Crystal & Space group & Theory & Unscreened plasma frequency [eV] \\
\hline
Zr3Cu4Si4 & Immm & ML-DFT (r2SCAN) & 3.48 \\
Au$_8$Zr$_4$Y & I4/mmm & ML-DFT (r2SCAN) & 3.19 \\
Zn$_2$Rh$_2$NiFe & P$\bar{3}$m1 & ML-DFT (r2SCAN) & 4.54 \\
SrPdCu & Cccm & ML-DFT (r2SCAN) & 3.88 \\
Sr6NiSb & P-6m2 & ML-DFT (r2SCAN) & 1.61 \\
Cu$_5$Fe$_8$In$_{12}$ & I4/m & ML-DFT (r2SCAN) & 2.80 \\
Co$_2$Ca$_5$ & C2/c & ML-DFT (r2SCAN) & 1.71 \\
W$_{10}$Mo$_{12}$NiFe$_2$Cr$_3$ & Cm & ML-DFT (r2SCAN) & 3.48 \\
Ga$_6$PdLa$_5$ & Immm & ML-DFT (r2SCAN) & 2.54 \\
Ta$_{13}$Er & Fm$\bar{3}$c & ML-DFT (r2SCAN) & 2.93 \\
Co$_2$Ga$_2$In$_3$Hf$_4$Gd$_2$ & R$\bar{3}$m & ML-DFT (r2SCAN) & 2.30 \\
NiTeAg & I4mm & ML-DFT (r2SCAN) & 4.60 \\